crystal  space group  theory  plasma frequency [eV]
Au2 Ba3 Co2 Ge4  Immm  ML-r²SCAN  2.2
TaTi3Nb3Ru5  P-1  ML-r²SCAN  4.0
Ge1 La1 S1  Cmcm  ML-r²SCAN  4.6
Ga4 La1 Ni1 Pd6 Sc7  Cmc2₁  ML-r²SCAN  2.4
Cu3 Ru1 Zr4  P4/mmm  ML-r²SCAN  3.8
Li2 N5 Ta3  C2/m  ML-r²SCAN  3.9
Ba2 Cu5 Pd5  Pmmm  ML-r²SCAN  3.8
Li2 Pt30 Sb6 Y1 Zr3  I4̄m2  ML-r²SCAN  2.5